Surrogate-model predictions

## monoclinic ZrO2, Co interstitial with an interstitial O atom as its nearest neighbour
ML-predicted HSE06 results
remark: shallow levels aren't counted
transition level for -1/-2 relative to the VBM: 4.38 eV